1. LaGeHg in P-62m, no. 189, neutral La vacancy, La-rich conditions: ML-r2SCAN meta-GGA ΔE<sub>f</sub> 3.87 eV
2. amorphous Se56Mg44 oxide: ML-r2SCAN meta-GGA (remark: a learned potential made the glass) ΔE<sub>form</sub> -2.05 eV atom⁻¹
3. bilayer CaSbSe<sub>3</sub>: ML-r²SCAN+rVV10 (remark: this method failed a lab check) work of adhesion 0.317 J/m2
4. RaNiO<sub>3</sub> in Pnma, no. 62: ML-HSE06, on the structure from r²SCAN+U high-frequency dielectric constant ε<sub>∞</sub> 4.77
5. Sn<sub>3</sub>Zn<sub>7</sub>Cl<sub>16</sub> in P2<sub>1</sub>/m, no. 11: ML-r2SCAN meta-GGA ε<sub>∞</sub> (r2SCAN) 3.57
6. melt-quenched amorphous Ge<sub>50</sub>Te<sub>42</sub>Se<sub>8</sub>: ML-r²SCAN+rVV10 (remark: a learned potential made the glass) mass density ρ<sub>m</sub> 5.42 g/cc
7. PbZr0.25Ti0.75O3/Sr0.5Pb0.5SnO3 on Ba0.5Pb0.5TiO3(001): an ML model of a dielectric-dependent hybrid+SOC (remark: this method failed a lab check) VBO (first layer relative to the second layer) 0.43 eV
8. InPaO<sub>4</sub> in P2/c, no. 13: ML-r2SCAN meta-GGA ε<sub>∞</sub> (r2SCAN) 4.85
9. WSSe monolayer (Se side down) contacted by Ti<sub>3</sub>C<sub>2</sub>Cl<sub>2</sub>: ML-r²SCAN+rVV10 ideal work of separation (unrelaxed) 0.29 J/m2
10. VTaC2 in I41/amd, (001) surface: ML-r²SCAN+rVV10 work function 3.92 eV
11. Hf<sub>11</sub>RuN<sub>16</sub> in P2, no. 3: ML-HSE06 hybrid DFT estimated E<sub>gap</sub> 1.12 eV
12. Al<sub>0.25</sub>Ga<sub>0.75</sub>As<sub>0.875</sub>P<sub>0.125</sub>/Al<sub>0.9375</sub>Ga<sub>0.0625</sub>As<sub>0.3125</sub>P<sub>0.6875</sub> on a (001) GaAs substrate: ML-HSE06+SOC (remark: this method failed a lab check) CBO (second layer relative to the first layer) -0.43 eV
13. SrPt2Cu in I4/mmm, (110) surface: ML-r2SCAN meta-GGA work function 3.04 eV
14. Os<sub>3</sub>Lu on alumina: ML-r2SCAN meta-GGA (remark: a learned potential made the glass; this method failed a lab check) metal gate effective work function 3.74 eV
15. HoAs in Pmm2, no. 25, neutral As vacancy, As-rich conditions: ML-r²SCAN+rVV10 ΔE<sub>f</sub> 3.63 eV
16. Sr<sub>7</sub>Sc<sub>3</sub>Cr<sub>3</sub>Bi<sub>2</sub>O<sub>22</sub> in P2<sub>1</sub>, no. 4: ML-r²SCAN+U estimated E<sub>gap</sub> 0.35 eV